# Output of a DFT surrogate for materials that may not exist (not simulated directly)

[ML-DFT (r2SCAN)] monoclinic V8GaCoRuPtC4 (space group P21/m): shear modulus of elasticity = 119 GPa
[ML-r²SCAN with HSE06 band edges] CdBe3Se4 (space group R3m), Be vacancy, in the growth that favours it most (remark: further charges may be stable): ΔHf (EF = E_VBM + Eg/2) = -0.37 eV
[ML-DFT (r2SCAN)] FePd (space group Pbcm), (021) surface: vacuum work function = 4.55 eV
[ML-DFT (r2SCAN)] (0001) hexagonal In4W14N21 surface (space group P-6): specific surface energy = 0.21 J/m^2
[ML-DFT-PBEsol] trigonal RhTe2 (space group P-3m1): E_f = -0.40 eV atom⁻¹
[ML-r²SCAN+rVV10] amorphous Hf74Si26 oxynitride with 50% N (remark: a learned potential made the glass): energy of formation ΔEf = -2.50 eV atom⁻¹
[ML-HSE06 with spin–orbit coupling] interface of InAsSb (Sb fraction 0.125) with InAlAs (In fraction 0.1875), strained to In0.3125Al0.6875As (110) (remark: this method failed a lab check): CBM of In0.1875Al0.8125As relative to InAs0.875Sb0.125 = 0.89 eV
[ML-DFT (r2SCAN)] orthorhombic CaFe2C2 (space group Fddd), Ca_C + C_Ca antisite pair, charge: 0: antisite pair formation energy (nearby sites) = 7.02 eV
[ML-HSE06 with spin–orbit coupling] interface of Si0.46875Ge0.40625Sn0.125 with germanium, strained to Ge (110) (remark: this method failed a lab check): CBM of Ge relative to Si0.46875Ge0.40625Sn0.125 = 0.12 eV
[ML-DFT (r2SCAN)] orthorhombic TbBS3 (space group Pna21): static dielectric constant ε0 = 13.1
[ML-DFT (r2SCAN)] trigonal LuAgTe2 (space group P-3m1): r2SCAN electronic dielectric constant = 11.0
[an ML model of the study of a defect (r²SCAN+rVV10, against HSE06's band edges, with one trapped carrier's self-interaction removed)] CdZn4Te5 (space group P3m1), Sb on Te's site (remark: further charges may be stable): energy of formation of the defect with the Fermi energy at the gap centre, in the growth limit that favours it = 0.34 eV
[ML-DFT (r2SCAN)] melt-quenched amorphous Zn37.5La4.2Ge3.3Ga1.9O53.2 (remark: a learned potential made the glass): total dielectric constant (electronic + ionic) = 13.7
[ML-r²SCAN+rVV10 with HSE06 band edges] Pm-3m Pd3Sn(110) on Pm-3m Sr3BiN(110) (remark: this method failed a lab check): electron barrier height = 0.63 eV
[ML-r²SCAN with HSE06 band edges] MoB on 3C-SiC(001) (remark: this method failed a lab check): electron barrier height = 0.64 eV
[ML-DFT (r2SCAN)] SiMo2O8 (space group P-1), (-111) surface: specific surface energy = 0.30 J/m^2
[ML-r²SCAN+rVV10] melt-quenched amorphous SiTeSe (atomic ratio Si:Te:Se = 5:18:77) (remark: a learned potential made the glass): energy of formation ΔEf = 0.04 eV atom⁻¹
[ML-DFT (r2SCAN)] (101) orthorhombic Nb5Os7 surface (space group Pmm2): specific surface energy = 2.83 J/m^2
[ML-r²SCAN+rVV10] tetragonal HgMnGa4S8 (space group P-4) (remark: without LO-TO splitting): top zone-centre optical mode = 378 cm⁻¹
[ML-DFT (r2SCAN)] monoclinic BaCu2B2BrN12O12 (space group Pm): ε_inf = 3.16
[ML-DFT (r2SCAN)] orthorhombic La2Ca2In (space group Immm): bulk modulus B0 = 29.0 GPa
[ML-hybrid DFT (HSE06)] tetragonal CuIn3P2Te2 (space group P-4m2), Sn_In defect (remark: further charges may be stable): (1+/0) thermodynamic transition level above the valence band edge = 0.81 eV
[ML-r²SCAN+rVV10] melt-quenched amorphous Si–Hf–P–O–N (19.5 at.% Si, 14 at.% Hf, 3.3 at.% P, 39.2 at.% O and 24 at.% N) (remark: a learned potential made the glass): Young modulus = 132 GPa
[ML-r²SCAN+U and HSE06] monoclinic Li2CuFeO4 (space group P2/m): ε_inf = 5.81